Estimated by a model fitted to DFT

formula & space group & case & method & remark & result \\
\hline
sinoite (Si$_2$N$_2$O) & - & (Ni$_\text{Si}$ + Na$_\text{Si}$) complex & ML-HSE06 & shallow levels aren't counted & (−4/−3) transition level above the valence band 3.8 eV \\
diamond-cubic Ge & - & (Ni$_\text{i}$ + Li$_\text{i}$) complex & estimated HSE06 & - & association energy for Li$_\text{i}$ (q = +1) + Ni$_\text{i}$ (q = 0) → (Li$_\text{i}$–Ni$_\text{i}$) (q = +1) (positive means attraction) 0.11 eV \\
monoclinic HfO$_2$ & P2$_1$/c & (N$_\text{i}$ + N$_\text{O}$) complex & ML-predicted HSE06 & shallow levels aren't counted & (0/+1) donor level above the valence band 2.42 eV \\
zinc-blende InP & F-43m & Al on In's site next to Mn on In's site & ML-predicted HSE06 & - & association energy for Al$_\text{In}$ (q = 0) + Mn$_\text{In}$ (q = +1) → (Al$_\text{In}$–Mn$_\text{In}$) (q = +1) (positive means attraction) 0.02 eV \\
rutile SnO$_2$ & - & (H$_\text{i}$ + Be$_\text{Sn}$) complex & ML-HSE06 & - & association energy for Be$_\text{Sn}$ (q = 0) + H$_\text{i}$ (q = +1) → (Be$_\text{Sn}$–H$_\text{i}$) (q = +1) (positive means attraction) 0.97 eV \\
A-La$_2$O$_3$ & - & (Na$_\text{La}$ + As$_\text{O}$) complex & ML-estimated HSE06 & - & association energy for As$_\text{O}$ (q = +1) + Na$_\text{La}$ (q = -2) → (As$_\text{O}$–Na$_\text{La}$) (q = -1) (positive means attraction) 1.07 eV \\
wurtzite AlN & P6$_3$mc & (Sb$_\text{Al}$ + As$_\text{N}$) complex & estimated HSE06 & shallow levels aren't counted & (0/+1) donor level above the valence band 3.55 eV \\
wurtzite ZnO & P6$_3$mc & ruthenium interstitial migration, 3+ charge state & ML-estimated HSE06 & - & migration barrier 1.22 eV \\
BN & F$\bar{4}$3m & (O$_\text{N}$ + Fe$_\text{B}$) complex & ML-predicted HSE06 & shallow levels aren't counted & (0/+1) donor level above the valence band 2.54 eV \\
molybdenite (MoS$_2$) & P6$_3$/mmc & (Re$_\text{Mo}$ + Nb$_\text{Mo}$) complex & surrogate HSE06 & shallow levels aren't counted & (−1/0) acceptor level above the valence band 1.42 eV \\
zincblende SiC & - & (H$_\text{i}$ + Cl$_\text{Si}$) complex & ML-HSE06 & shallow levels aren't counted & (+1/+2) double donor level above the valence band 1.34 eV \\
θ-Al$_2$O$_3$ & C2/m & (Nb$_\text{Al}$ + Mn$_\text{Al}$) complex & ML-predicted HSE06 & shallow levels aren't counted & (+1/+2) double donor level above the valence band 2.03 eV \\
zincblende GaAs & F$\bar{4}$3m & (Cu$_\text{Ga}$ + Ag$_\text{Ga}$) complex & ML-HSE06 & - & association energy for Ag$_\text{Ga}$ (q = 0) + Cu$_\text{Ga}$ (q = -1) → (Ag$_\text{Ga}$–Cu$_\text{Ga}$) (q = -1) (positive means attraction) 0.27 eV \\
diamond cubic Si & Fd-3m & interstitial F next to interstitial N & ML-predicted HSE06 & - & association energy for neutral pair from neutral constituents (positive means attraction) 2.43 eV \\
beta-Ga$_2$O$_3$ & C2/m & pair made of an interstitial vanadium atom and an interstitial chlorine atom & ML-HSE06 & shallow levels aren't counted & (+3/+4) transition level above the valence band 1.48 eV \\
zircon (ZrSiO$_4$) & - & (Zr$_\text{i}$ + Ca$_\text{Si}$) complex & ML-estimated HSE06 & - & association energy for neutral pair from neutral constituents (positive means attraction) 9.17 eV \\
beta-Si3N4 & P63/m & Ba on Si's site next to Mg on Si's site & ML-HSE06 & - & association energy for Fermi level at the conduction band minimum (positive means attraction) -1.64 eV \\
wurtzite GaN & P6$_3$mc & (Te$_\text{N}$ + C$_\text{Ga}$) complex & surrogate HSE06 & shallow levels aren't counted & (+1/+2) double donor level above the valence band 2.7 eV \\
α-quartz SiO$_2$ & P3$_2$21 & (Cu$_\text{i}$ + P$_\text{O}$) complex & ML-HSE06 & shallow levels aren't counted & (0/+1) donor level above the valence band 3.2 eV \\
MgO & Fm$\bar{3}$m & (Y$_\text{Mg}$ + K$_\text{Mg}$) complex & surrogate HSE06 & - & association energy for Fermi level in the middle of the gap (positive means attraction) 0.4 eV \\
rutile GeO$_2$ & - & (Co$_\text{i}$ + V$_\text{O}$) complex & estimated HSE06 & - & association energy for V$_\text{O}$ (q = +2) + Co$_\text{i}$ (q = +1) → (V$_\text{O}$–Co$_\text{i}$) (q = +3) (positive means attraction) -0.1 eV \\
zincblende GaP & F$\bar{4}$3m & (Co$_\text{i}$ + Li$_\text{Ga}$) complex & ML-predicted HSE06 & - & association energy for Li$_\text{Ga}$ (q = -2) + Co$_\text{i}$ (q = +1) → (Li$_\text{Ga}$–Co$_\text{i}$) (q = -1) (positive means attraction) 1.35 eV \\
zincblende CdTe & - & (Sn$_\text{Cd}$ + C$_\text{Te}$) complex & surrogate HSE06 & - & association energy for C$_\text{Te}$ (q = -2) + Sn$_\text{Cd}$ (q = +2) → (C$_\text{Te}$–Sn$_\text{Cd}$) (q = 0) (positive means attraction) 1.61 eV \\
InGaZnO$_4$ & P2/m & (F$_\text{i}$ + Lu$_\text{Zn}$) complex, ordered arrangement of the alloy atoms & ML-HSE06 & - & association energy for Fermi level at the conduction band minimum (positive means attraction) 0.9 eV \\